crystal	symmetry	case	functional	remark	result
TiNi deposited on Ge(100)	-	-	ML-r2SCAN with HSE06 band edges	this method failed a lab check	electron barrier 0.43 eV
AlTi2N	P4/nmm, #129	(001) surface plane	ML-r²SCAN	-	work function 3.64 eV